Approximate values from a learned model for materials that may not exist (not simulated directly)

teschemacherite (NH$_{4}$HCO$_{3}$) by ML-r²SCAN+rVV10 -> hole effective mass 6.8 m_0
FeGa$_{2}$S$_{5}$ (space group Pnma) by ML-r²SCAN+rVV10 -> hole effective mass 3.3 m_0
Lu6ZnBr2O15 (space group Fdd2) by ML-r2SCAN -> hole effective mass 4.7 m_0
Cs3RbIn4Si4O16 (space group P-1) by ML-r²SCAN+U -> hole effective mass 14.1 m_0
K2NiO2 (space group Immm) by ML-r2SCAN -> hole effective mass 5.6 m_0
FrCs$_{4}$F$_{5}$ (space group C2/m) by ML-r2SCAN -> hole effective mass 3.8 m_0
Cs$_{2}$PuAs$_{3}$O$_{12}$ (space group R-3m) by ML-r2SCAN -> hole effective mass 5.0 m_0
K3Sc2CrSe6 (space group C2/m) by ML-r²SCAN+rVV10 -> hole effective mass 0.84 m_0
C$_{8}$H$_{8}$Cl$_{2}$N$_{4}$ (space group P-1) by ML-r²SCAN+rVV10 -> hole effective mass 5.0 m_0
Ti$_{4}$H$_{2}$N$_{5}$O$_{6}$Rb (space group Pc) by ML-r²SCAN+rVV10 -> hole effective mass 2.34 m_0
Si$_{8}$H$_{24}$Cl$_{4}$O$_{2}$Pb (space group Cmc2$_{1}$) by ML-r²SCAN+rVV10 -> hole effective mass 2.55 m_0
CsRb$_{2}$InAs$_{2}$ (space group Ibam) by ML-r²SCAN+rVV10 -> hole effective mass 1.26 m_0
Mn(F2H5)2(SO4)2 (space group P-1) by ML-r²SCAN+U+rVV10 -> hole effective mass 23.0 m_0
Si$_{20}$H$_{18}$ (space group C2) by ML-r²SCAN+rVV10 -> hole effective mass 1.12 m_0
Rb3Sr9Ge3SeS8 (space group P-1) by ML-r²SCAN+rVV10 -> hole effective mass 2.16 m_0
K4Na3AgCl8 (space group R-3m) by ML-r²SCAN+rVV10 -> hole effective mass 8.8 m_0
Ni2InRuO6 (space group R3) by ML-r2SCAN -> hole effective mass 4.0 m_0
Rb7H3PbS3I4Br2 (space group P4/mbm) by ML-r²SCAN+rVV10 -> hole effective mass 3.24 m_0
FrMg$_{2}$GaBiF$_{11}$ (space group Pm) by ML-r2SCAN -> hole effective mass 8.2 m_0
Ca$_{7}$Ge$_{3}$Os$_{2}$O$_{15}$ (space group Immm) by ML-r2SCAN -> hole effective mass 2.22 m_0
Ni$_{2}$In$_{2}$O$_{7}$ (space group Fd-3m) by ML-r²SCAN+U -> hole effective mass 2.80 m_0
LaPO$_{4}$ (lanthanum orthophosphate) (space group I4$_{1}$/amd) by ML-r²SCAN+rVV10, averaged at 300 K -> mean hole effective mass m$_{h}$* 2.92 m_0
TlTeO$_{4}$ (space group P-1) by ML-r²SCAN+rVV10 -> hole effective mass 2.49 m_0
CuGd2Y2O7 (space group C2/c) by ML-r2SCAN -> hole effective mass 2.70 m_0
SrAl2H8 (space group P2/c) by ML-r²SCAN+rVV10 -> hole effective mass 1.34 m_0
Na$_{2}$HfI$_{6}$ (space group Pnma) by ML-r²SCAN+rVV10 -> hole effective mass 1.66 m_0
NaY$_{2}$BF$_{10}$ (space group Fdd2) by ML-r2SCAN -> hole effective mass 19.7 m_0
KNa2In3Cl6 (space group C2/m) by ML-r²SCAN+rVV10 -> hole effective mass 2.08 m_0
KLiSi$_{10}$O$_{21}$ (space group P2/c) by ML-r²SCAN+rVV10 -> hole effective mass 8.7 m_0
K$_{4}$Sr$_{2}$V$_{2}$O$_{9}$ (space group P2$_{1}$/m) by ML-r²SCAN+rVV10 -> hole effective mass 12.4 m_0
RuVO$_{5}$ (space group Cc) by ML-r²SCAN+rVV10 -> hole effective mass 2.48 m_0
Mg$_{2}$GeI$_{6}$ (space group P-31m) by ML-r²SCAN+U+rVV10 -> hole effective mass 1.23 m_0